Predictions of a model fitted to DFT for possibly hypothetical materials (not calculations).

Task: estimate the ML-r2SCAN+rVV10 shifted to the HSE06 gap result for antimony sulfochloride (SbSCl) (space group Pnma, orthorhombic).
Answer: refractive index at 589 nm 3.03

Q: What does ML-r2SCAN+rVV10 shifted to the HSE06 gap give for ZnN4H12I4 (space group C2/m, monoclinic)?
A: The refractive index at 589 nm is 1.97.

Q: What does ML-r2SCAN shifted to the HSE06 gap give for SeTiO3 (space group Pnma, orthorhombic)?
A: The refractive index at 589 nm is 2.59.

Task: estimate the ML-r2SCAN+rVV10 shifted to the HSE06 gap result for C5H8ClO3 (space group P2_1/c, monoclinic).
Answer: refractive index at 589 nm 1.64

Task: estimate the ML-r2SCAN+rVV10 shifted to the HSE06 gap result for OsC6N4H8I4 (space group P-1).
Answer: refractive index at 589 nm 2.35

Task: estimate the ML-r2SCAN shifted to the HSE06 gap result for Pb4Na3K9F28 (space group P-4, tetragonal).
Answer: refractive index at 589 nm 1.49

Task: estimate the ML-r2SCAN+rVV10 shifted to the HSE06 gap result for AgSrSI (space group Fmm2).
Answer: refractive index at 589 nm 2.33

Q: What does ML-r2SCAN shifted to the HSE06 gap give for Zn9Sc2BaSe9 (space group Cc, monoclinic)?
A: The refractive index at 589 nm is 3.14.

Task: estimate the ML-r2SCAN shifted to the HSE06 gap+SOC result for Ce2NaK3S6 (space group C2/m, monoclinic).
Answer: refractive index at 589 nm 2.56

Q: What does ML-r2SCAN shifted to the HSE06 gap give for Sn7SrP10 (space group Pc, monoclinic)?
A: The refractive index at 589 nm is 4.03.

Task: estimate the ML-r2SCAN+U shifted to the HSE06 gap result for MnMg2Rb3F9 (space group P-3m1, trigonal).
Answer: refractive index at 589 nm 1.47

Task: estimate the ML-r2SCAN shifted to the HSE06 gap result for Fe2ZnO6 (space group P4_2/mnm, tetragonal).
Answer: refractive index at 589 nm 4.34